Machine-learning estimates, not calculations

According to estimated HSE06, the Ga–Au complex (Ga_Si–Au_C) in 4H-silicon carbide in P63mc has a pairing energy for n-type limit, EF = Ec (positive if bound) of -0.95 eV.
At the ML-HSE06 level, Se on F's site next to Y on Ca's site in CaF2 in Fm-3m (remark: shallow levels aren't counted) shows a (0/2−) CTL above the VBM of 9.14 eV.
At the ML-estimated HSE06 level, Cu diffusing interstitially in α-quartz silica (doubly positive) shows a migration barrier of 0.1 eV.
At the ML-predicted r2SCAN level, Sn diffusing interstitially in bulk 2H-tungsten diselenide (net charge 0) shows a migration barrier of 1.33 eV.
At the surrogate HSE06 level, a pair made of the vanadium interstitial and a substitutional Y impurity at the Zr site in tetragonal zirconium silicate (ZrSiO4) in I41/amd shows a pairing energy for Y_Zr′ + vanadium_i× → (Y_Zr–vanadium_i)′ (positive if bound) of 0.35 eV.
At the surrogate HSE06 level, Be on Al's site next to Ca on La's site in rhombohedral LaAlO3 in R-3c (remark: shallow levels aren't counted) shows a (−/2−) CTL above the VBM of 0.92 eV.
According to ML-HSE06, the Sn–Cr complex (Sn_Si–Cr_Si) in diamond cubic silicon in Fd-3m has a pairing energy for neutral defects (positive if bound) of 0.15 eV.
According to ML-estimated HSE06, diffusion of the S_F-V_F complex in orthorhombic yttrium fluoride (doubly negative) has a migration barrier of 2.21 eV.
According to ML-HSE06, the Cr–Si complex (Cr_i–Si_O) in theta-aluminum oxide in C2/m (remark: shallow levels aren't counted) has a (7+/6+) CTL above the VBM of 0.26 eV.
At the ML-predicted r2SCAN level, diffusion of the Hf_Zr-V_Zr complex in tetragonal zirconium dioxide (net charge -4) shows a migration barrier of 3.25 eV.
According to ML-estimated HSE06, Cl migration by the vacancy mechanism in Sc2O3 in Ia-3 (bixbyite, on O's site, paired with a vacancy of O, charge +1) has a migration barrier of 3.12 eV.
At the estimated HSE06 level, the F–vacancy complex (F_i–V_C) in diamond (carbon) (remark: shallow levels aren't counted) shows a (+/0) CTL above the VBM of 0.82 eV.
At the surrogate HSE06 level, the Zn–Y complex (Zn_Zr–Y_Zr) in monoclinic ordered Hf0.5Zr0.5O2 in Pc (an ordered alloy) shows a pairing energy for Fermi level at the host's own trapped hole's level (positive if bound) of 0.74 eV.
At the estimated HSE06 level, the Na–Li complex (Na_i–Li_i) in rutile germania in P42/mnm shows a pairing energy for Li_i• + Na_i• + 2 e⁻ → (Li_i–Na_i)× (positive if bound) of -0.07 eV.
At the ML-HSE06 level, Be on Y's site next to Be on Y's site in cubic Y2O3 in Ia-3 shows a pairing energy for neutral defects (positive if bound) of 1.32 eV.
At the ML-HSE06 level, a hafnium divacancy (V_Hf–V_Hf) in monoclinic hafnia shows a pairing energy for V_Hf× + V_Hf× → (V_Hf–V_Hf)× (positive if bound) of 1.13 eV.
At the ML-estimated HSE06 level, the Li–O complex (Li_i–O_N) in α-gallium nitride (remark: shallow levels aren't counted) shows a (2+/0) CTL above the VBM of 3.09 eV.
At the ML-estimated r2SCAN level, Sn diffusing interstitially in orthorhombic disilicon dinitride oxide (doubly positive) shows a migration barrier of 0.9 eV.
According to estimated HSE06, the H–Te complex (H_i–Te_O) in α-beryllium oxide (remark: shallow levels aren't counted) has a (+/−) CTL above the VBM of 5.68 eV.
At the surrogate HSE06 level, Zn on Mo's site next to interstitial O in 2H-MoS2 in P63/mmc shows a pairing energy for neutral defects (positive if bound) of 0.45 eV.
At the ML-estimated HSE06 level, Ti diffusing interstitially in cuprite copper(I) oxide (singly positive) shows a migration barrier of 0.71 eV.
At the ML-predicted r2SCAN level, C diffusing interstitially in garnet YAG (doubly negative) shows a migration barrier of 1.23 eV.
At the estimated HSE06 level, the Cl–Al complex (Cl_i–Al_Ge) in diamond-cubic germanium in Fd-3m shows a pairing energy for EF = Ev + Eg/2 (positive if bound) of 0.9 eV.
At the ML-r2SCAN level, diffusion of the Cu_Ga-V_Ga complex in β-gallium(III) oxide (net charge -4) shows a migration barrier of 1.92 eV.
At the surrogate HSE06 level, the Sn–Sc complex (Sn_Al–Sc_Al) in 2H-aluminum nitride shows a pairing energy for EF = Ev + Eg/2 (positive if bound) of -0.02 eV.
At the surrogate r2SCAN level, Au diffusing interstitially in zinc-blende boron arsenide (singly positive) shows a migration barrier of 1.18 eV.
At the surrogate HSE06 level, the Ta–C complex (Ta_Si–C_Si) in zircon-type hafnium silicate (remark: shallow levels aren't counted) shows a (2+/+) CTL above the VBM of 0.65 eV.
At the surrogate HSE06 level, the Se–O complex (Se_As–O_As) in cubic aluminum arsenide shows a pairing energy for O_As′ + Se_As• → (O_As–Se_As)× (positive if bound) of 0.84 eV.
At the ML-predicted HSE06 level, Nb on W's site next to Sc on W's site in 2H-WS2 in P63/mmc shows a pairing energy for neutral defects (positive if bound) of -0.21 eV.
According to ML-HSE06, the Cr–Co complex (Cr_i–Co_i) in zinc-blende ZnS has a pairing energy for n-type limit, EF = Ec (positive if bound) of 0.72 eV.
According to estimated r2SCAN, Pd migration by the interstitial mechanism in La2O3 in P-3m1 (hexagonal, charge 0) has a migration barrier of 0.74 eV.
According to ML-estimated HSE06, the Cu–Hf complex (Cu_i–Hf_Zn) in wurtzite zinc oxide in P63mc has a pairing energy for neutral defects (positive if bound) of -0.48 eV.